Machine-learning estimates, not calculations

## rhombohedral CsICl2(10-11) covered by tetragonal ZrAl3(101)
ML-predicted r2SCAN+rVV10 results
remark: this method failed a lab check: work of separation
work of separation (WoS): 1.88 J/m²

## tetragonal KGa3(112) covered by cubic HoTl(100)
ML-predicted r2SCAN+rVV10 results
remark: this method failed a lab check: work of separation
work of separation (WoS): 2.04 J/m²

## monoclinic TaAs2(10-1) covered by orthorhombic YSi(001)
ML-predicted r2SCAN+rVV10 results
work of separation (WoS): 1.46 J/m²

## orthorhombic SrHfO3(010) covered by tetragonal AlInP2(001) [zincblende (100)]
ML-predicted r2SCAN+rVV10 results
work of separation (WoS): 1.33 J/m²

## P63/mmc La(0001) on P63/mmc Co(10-11)
ML-predicted r2SCAN+rVV10 results
work of separation (WoS): 3.37 J/m²

## tetragonal Cu2HgSiTe4(110) covered by trigonal Te(10-10)
ML-predicted r2SCAN+rVV10 results
work of separation (WoS): 0.4 J/m²

## cubic BaSnO3(100) covered by orthorhombic Y3Ge4(001)
ML-predicted r2SCAN+rVV10 results
remark: this method failed a lab check: work of separation
work of separation (WoS): 2.32 J/m²

## hexagonal YB2(11-20) covered by cubic ZrN(100)
ML-predicted r2SCAN+rVV10 results
work of separation (WoS): 2.03 J/m²

## P-4m2 Ga2AsP(100) [zincblende (110)] on P-3m1 CaMg2Sb2(0001)
ML-predicted r2SCAN+rVV10 results
work of separation (WoS): 0.88 J/m²

## Ti(0001) on an Al-terminated Ta2AlC(0001) (211 MAX type) substrate
ML-predicted r2SCAN+rVV10 results
remark: this method has passed no lab check, and failed one on pairs that react
interfacial cleavage energy: 3.91 J/m²

## orthorhombic Al2TiO5(010) covered by monoclinic NbSb2(10-1)
ML-predicted r2SCAN+rVV10 results
remark: this method failed a lab check: work of separation
work of separation (WoS): 0.62 J/m²

## Fm-3m Ni(100) on Pm-3m Cu3Au(100)
ML-predicted r2SCAN+rVV10 results
work of separation (WoS): 3.99 J/m²

## cubic CeO2(110) covered by tetragonal CoF2(100)
ML-predicted r2SCAN+rVV10 results
work of separation (WoS): 0.67 J/m²

## Sr(111) on YSi(010) (CrB structure)
ML-predicted r2SCAN+rVV10 results
remark: this method has passed no lab check, and failed one on pairs that react
interfacial cleavage energy: 1.15 J/m²

## In(101) on V2C(111) (ζ-Fe2N structure)
ML-predicted r2SCAN+rVV10 results
remark: this method has passed no lab check, and failed one on pairs that react
interfacial cleavage energy: 2.46 J/m²

## P-6m2 MoP(10-10) on Pbam Ca2SnO4(101)
ML-predicted r2SCAN+rVV10 results
remark: this method failed a lab check: work of separation
work of separation (WoS): 1.1 J/m²